Estimated by a model fitted to DFT

At the ML-estimated hybrid DFT (HSE06) level, Y-vacancy-assisted migration of Y-site Cd in bixbyite Y₂O₃ in No. 206 (-4 charge state) shows a migration barrier of 2.44 eV.